Surrogate-model predictions

| compound | theory | work of separation [J/m²] |
|---|---|---|
| film of Au (110) on CoSi₂ (111) | surrogate r2SCAN+rVV10 | 2.41 |
| Pm-3m CuAu3(100) on P4/mmm CuAu(101) | surrogate r2SCAN+rVV10 | 2.72 |
| film of Zr₃Al₃C₅ (0001) on SrAg₅ (101̄0) | surrogate r2SCAN+rVV10 | 2.04 |
| film of IrGe (001) on Nb₆C₅ (111̄) | surrogate r2SCAN+rVV10 | 3.47 |
| film of Cu (100) on Ta₂C (011̄1) | surrogate r2SCAN+rVV10 | 3.46 |
| film of Nb (110) on LaZn (100) | surrogate r2SCAN+rVV10 | 3.08 |
| film of YSe (100) on HfTe₂ (0001) | surrogate r2SCAN+rVV10 | 0.76 |
| film of LaRu₂ (110) on IrO₂ (101) | surrogate r2SCAN+rVV10 | 3.77 |